GeRhSm (001) (Pmmn) / ML-r²SCAN / surface energy γ: 0.93 J/m^2